# Surrogate-model predictions for materials that may not exist (not first-principles results)

[ML-DFT-r2SCAN] Sc-W-Co compound ScWCo (Cm): formation energy from the elements = -0.03 eV atom⁻¹
[ML-DFT-r2SCAN] CrFe3Ge4Pt6Rh8 (P4/mmm): formation energy from the elements = -0.36 eV atom⁻¹